{"compound": "Lu6NiAsO11", "space_group": "R32, #155", "method": "ML-r²SCAN", "vibrational free energy F_vib at T = 50 K [meV/atom]": 56.3}
{"compound": "Zr10Ta5V3W6", "space_group": "C2/c, #15", "method": "ML-r²SCAN", "Debye temp. [K]": 261}
{"compound": "Bi2S3 (bismuth(III) sulfide)", "space_group": "P-1, #2", "system": "Fe on the S site (Fe(S))", "method": "ML-HSE06", "remark": "further charges may be stable", "(0/-) defect level below the bottom of the conduction band [eV]": 0.58}
{"compound": "C6H4HgN4S2", "space_group": "C2/c, #15", "method": "ML-r2SCAN+rVV10", "vibrational free energy F_vib at T = 200 K [meV/atom]": 146.4}
{"compound": "Ca2Lu2Ge5Rh3", "space_group": "Immm, #71", "method": "ML-r²SCAN", "best-axis ρλ [×10⁻¹⁶ Ω m²]": 15.8}
{"compound": "LaLi(SO4)2", "space_group": "P-3m1, #164", "method": "ML-r2SCAN + spin-orbit coupling", "SOC-induced valence-band spin splitting [meV]": 0.00}
{"compound": "B5H6Cl3GeN", "space_group": "P21/c, #14", "method": "ML-r2SCAN+rVV10", "estimated minimum direct band gap [eV]": 3.81}
{"compound": "K3MnN3", "space_group": "Cmcm, #63", "method": "ML-r2SCAN shifted to the HSE06 gap", "n∞": 2.17}